A fitted model's guesses for materials that may not exist (not first-principles results):

We ran ML-r2SCAN+rVV10 on Pnma Nb2C(100) on P3121 GeO2(10-10) (remark: this method failed a lab check) and found that its interfacial work of separation is 3.9 J m-2.
We ran ML-r2SCAN+rVV10 on a MgS(100) (Fm-3m)/CdSe(10-10) (P6_3mc) stack (remark: this method failed a lab check) and found that its interfacial work of separation is 0.3 J m-2.
When Fd-3m LiGa(111) on Fdd2 Sr3P4(100), fit 3 is calculated with ML-r2SCAN+rVV10 (remark: this method failed a lab check), the interfacial work of separation is 1.0 J m-2.
We ran ML-r2SCAN+rVV10 on a LaOF(101) (P4/nmm)/SnNb2O6(100) (C2/c) stack (remark: this method failed a lab check) and found that its interfacial work of separation is 0.6 J m-2.